# Predictions of a model fitted to DFT

β-Al0.5In0.5GaO3/β-Al1.5In0.5O3 on β-AlIn0.5Ga0.5O3(−201) was studied in an ML model of a dielectric-dependent hybrid+SOC (remark: this method failed a lab check), where its electron barrier from the first layer into the second equals 0.84 eV.

Within an ML model of a dielectric-dependent hybrid+SOC, the junction between Ag₀.₅K₀.₅SbO₃ and KSbO₃ on PbZr₀.₂₅Ge₀.₇₅O₃(001) (remark: this method failed a lab check) is found to have an electron barrier from the first layer into the second of -0.38 eV.

Within an ML model of a dielectric-dependent hybrid+SOC, the junction between Sr₀.₅Ba₀.₅TiO₃ and BaGe₀.₇₅Sn₀.₂₅O₃ on KTaO₃(001) (remark: this method failed a lab check) is found to have an electron barrier from the first layer into the second of -1.74 eV.

the junction between Sr₀.₅Ca₀.₅Hf₀.₇₅Sn₀.₂₅O₃ and LaLu₀.₅In₀.₅O₃ on KTa₀.₅Nb₀.₅O₃(001) was studied in an ML model of a dielectric-dependent hybrid+SOC (remark: this method failed a lab check), where its electron barrier from the first layer into the second equals 0.28 eV.

the junction between SrSnO₃ and Pb₀.₅Sr₀.₅TiO₃ on LaGaO₃(001) was studied in an ML model of a dielectric-dependent hybrid+SOC (remark: this method failed a lab check), where its electron barrier from the first layer into the second equals -0.39 eV.

the junction between Pb₀.₅Ca₀.₅HfO₃ and LaScO₃ on GdScO₃(001) was studied in an ML model of a dielectric-dependent hybrid+SOC (remark: this method failed a lab check), where its electron barrier from the first layer into the second equals 0.78 eV.

Within an ML model of a dielectric-dependent hybrid+SOC, the junction between BiIn₀.₅Sc₀.₅O₃ and BaSn₀.₅Hf₀.₅O₃ on BiLuO₃(001) (remark: this method failed a lab check) is found to have an electron barrier from the first layer into the second of 1.98 eV.

the junction between Ba₀.₅Ca₀.₅Hf₀.₂₅Sn₀.₇₅O₃ and BiY₀.₅Al₀.₅O₃ on NdGaO₃(001) was studied in an ML model of a dielectric-dependent hybrid+SOC (remark: this method failed a lab check), where its electron barrier from the first layer into the second equals -0.54 eV.

the junction between β-Al₁.₂₅In₀.₅Ga₀.₂₅O₃ and β-Al₀.₅In₀.₂₅Ga₁.₂₅O₃ on β-Ga₂O₃(010) was studied in an ML model of a dielectric-dependent hybrid+SOC (remark: this method failed a lab check), where its electron barrier from the first layer into the second equals -0.17 eV.

Within an ML model of a dielectric-dependent hybrid+SOC, Ba0.5Sr0.5Zr0.75Hf0.25O3/SrZrO3 on Ba0.5Sr0.5Zr0.75Hf0.25O3(001) (remark: this method failed a lab check) is found to have an electron barrier from the first layer into the second of 0.21 eV.

Within an ML model of a dielectric-dependent hybrid+SOC, the junction between Bi₀.₅La₀.₅InO₃ and PbTi₀.₇₅Hf₀.₂₅O₃ on PrScO₃(001) (remark: this method failed a lab check) is found to have an electron barrier from the first layer into the second of -1.27 eV.

Within an ML model of a dielectric-dependent hybrid+SOC, the junction between KNbO₃ and Pb₀.₅Ba₀.₅TiO₃ on K₀.₅Na₀.₅NbO₃(001) (remark: this method failed a lab check) is found to have an electron barrier from the first layer into the second of 0.45 eV.

Within an ML model of a dielectric-dependent hybrid+SOC, the junction between KSb₀.₅Ta₀.₅O₃ and SrHf₀.₂₅Zr₀.₇₅O₃ on Ba₀.₅Pb₀.₅TiO₃(001) (remark: this method failed a lab check) is found to have an electron barrier from the first layer into the second of 1.04 eV.

Within an ML model of a dielectric-dependent hybrid+SOC, the junction between LaSc₀.₇₅Ga₀.₂₅O₃ and PbHfO₃ on LaLu₀.₇₅Y₀.₂₅O₃(001) (remark: this method failed a lab check) is found to have an electron barrier from the first layer into the second of -2.08 eV.

SrZr0.25Sn0.75O3/La0.5Y0.5ScO3 on KSbO3(001) was studied in an ML model of a dielectric-dependent hybrid+SOC (remark: this method failed a lab check), where its electron barrier from the first layer into the second equals 1.37 eV.

Within an ML model of a dielectric-dependent hybrid+SOC, the junction between PbTiO₃ and SrTi₀.₇₅Zr₀.₂₅O₃ on KNbO₃(001) (remark: this method failed a lab check) is found to have an electron barrier from the first layer into the second of 0.18 eV.

the junction between Pb₀.₅Ba₀.₅TiO₃ and BiScO₃ on CaZr₀.₇₅Ti₀.₂₅O₃(001) was studied in an ML model of a dielectric-dependent hybrid+SOC (remark: this method failed a lab check), where its electron barrier from the first layer into the second equals 1.08 eV.

Within an ML model of a dielectric-dependent hybrid+SOC, KTa0.5Sb0.5O3/SrZr0.5Hf0.5O3 on SrZrO3(001) (remark: this method failed a lab check) is found to have an electron barrier from the first layer into the second of 1.65 eV.

Within an ML model of a dielectric-dependent hybrid+SOC, the junction between PbSnO₃ and AgTaO₃ on LaSc₀.₇₅In₀.₂₅O₃(001) (remark: this method failed a lab check) is found to have an electron barrier from the first layer into the second of 0.23 eV.

the junction between β-Ga₁.₅Al₀.₅O₃ and β-YSc₀.₅In₀.₅O₃ on β-Al₀.₅Ga₁.₅O₃(010) was studied in an ML model of a dielectric-dependent hybrid+SOC (remark: this method failed a lab check), where its electron barrier from the first layer into the second equals 1.16 eV.

Within an ML model of a dielectric-dependent hybrid+SOC, the junction between β-In₀.₂₅Al₀.₇₅GaO₃ and β-Al₀.₇₅In₀.₅Ga₀.₇₅O₃ on β-Ga₂O₃(−201) (remark: this method failed a lab check) is found to have an electron barrier from the first layer into the second of -0.31 eV.

Within an ML model of a dielectric-dependent hybrid+SOC, the junction between β-Ga₁.₇₅In₀.₂₅O₃ and β-In₀.₅Al₀.₅GaO₃ on β-Al₀.₇₅In₀.₂₅GaO₃(001) (remark: this method failed a lab check) is found to have an electron barrier from the first layer into the second of 0.13 eV.

the junction between YLuO₃ and AgSb₀.₂₅Ta₀.₇₅O₃ on La₀.₅Bi₀.₅Ga₀.₇₅In₀.₂₅O₃(001) was studied in an ML model of a dielectric-dependent hybrid+SOC (remark: this method failed a lab check), where its electron barrier from the first layer into the second equals -3.04 eV.

Within an ML model of a dielectric-dependent hybrid+SOC, the junction between β-Ga₁.₂₅Al₀.₇₅O₃ and β-Al₀.₅In₀.₂₅Ga₁.₂₅O₃ on β-Al₁.₂₅Ga₀.₇₅O₃(001) (remark: this method failed a lab check) is found to have an electron barrier from the first layer into the second of -0.56 eV.

Within an ML model of a dielectric-dependent hybrid+SOC, the junction between β-Al₀.₇₅In₀.₅Ga₀.₇₅O₃ and β-AlGaO₃ on β-Al₀.₂₅Ga₁.₇₅O₃(010) (remark: this method failed a lab check) is found to have an electron barrier from the first layer into the second of 1.19 eV.

the junction between β-Ga₁.₂₅Al₀.₇₅O₃ and β-Al₁.₅In₀.₂₅Ga₀.₂₅O₃ on β-Ga₂O₃(001) was studied in an ML model of a dielectric-dependent hybrid+SOC (remark: this method failed a lab check), where its electron barrier from the first layer into the second equals 0.24 eV.

the junction between La₀.₅Y₀.₅Al₀.₅Sc₀.₅O₃ and AgNb₀.₅Ta₀.₅O₃ on La₀.₅Y₀.₅Al₀.₅Sc₀.₅O₃(001) was studied in an ML model of a dielectric-dependent hybrid+SOC (remark: this method failed a lab check), where its electron barrier from the first layer into the second equals -3.12 eV.

Within an ML model of a dielectric-dependent hybrid+SOC, the junction between β-Ga₁.₂₅Al₀.₇₅O₃ and β-In₀.₅Al₁.₅O₃ on β-Al₀.₅Ga₁.₅O₃(001) (remark: this method failed a lab check) is found to have an electron barrier from the first layer into the second of 0.12 eV.

Within an ML model of a dielectric-dependent hybrid+SOC, the junction between β-Al₀.₅In₀.₂₅Ga₁.₂₅O₃ and β-Ga₁.₅Al₀.₅O₃ on β-AlIn₀.₂₅Ga₀.₇₅O₃(−201) (remark: this method failed a lab check) is found to have an electron barrier from the first layer into the second of 0.07 eV.

the junction between β-Ga₁.₇₅In₀.₂₅O₃ and β-Al₀.₂₅In₀.₂₅Ga₁.₅O₃ on β-AlIn₀.₅Ga₀.₅O₃(010) was studied in an ML model of a dielectric-dependent hybrid+SOC (remark: this method failed a lab check), where its electron barrier from the first layer into the second equals 0.22 eV.

Within an ML model of a dielectric-dependent hybrid+SOC, the junction between Bi₀.₅La₀.₅LuO₃ and KTaO₃ on YInO₃(001) (remark: this method failed a lab check) is found to have an electron barrier from the first layer into the second of -1.20 eV.

the junction between β-In₀.₇₅Al₁.₂₅O₃ and β-Ga₁.₂₅Al₀.₇₅O₃ on β-Ga₂O₃(001) was studied in an ML model of a dielectric-dependent hybrid+SOC (remark: this method failed a lab check), where its electron barrier from the first layer into the second equals 0.18 eV.